Learned estimates of DFT results for materials that may not exist (not first-principles results):

## tetragonal Ca2Pd2Mg (space group P4/mbm, #127)
ML-r2SCAN results
L* value: 80.7

## tetragonal SrSInSb2 (space group I-4m2, #119)
ML-r2SCAN+rVV10 results
L* value: 69.2

## BaCa4Pd (space group P21/m)
ML-r2SCAN results
L* value: 83.2

## cubic PdPtZnIn (space group F-43m, #216)
ML-r2SCAN results
L* value: 76.8

## SrCaZn2Cr4Si4 (space group P3m1)
ML-r2SCAN results
L* value: 73.5

## Mg6Zr6Ta5Nb3C7 (space group Pmma)
ML-r2SCAN results
L* value: 76.2

## orthorhombic Y3Ag5Li6 (space group Immm, #71)
ML-r2SCAN results
L* value: 86.7

## monoclinic Sc7Zn2Cu5PdPt (space group P2_1, #4)
ML-r2SCAN results
L* value: 73.1

## rhombohedral RbCu9Sn4 (space group R-3m, #166)
ML-r2SCAN results
L* value: 83.7

## TiZr2Mg2 (space group P4/mbm)
ML-r2SCAN results
L* value: 80.0

## tetragonal SrAu2BSb (space group P4/nmm, #129)
ML-r2SCAN results
L* value: 75.0

## tetragonal Sc3MgAl2 (space group P4/mmm, #123)
ML-r2SCAN results
L* value: 81.6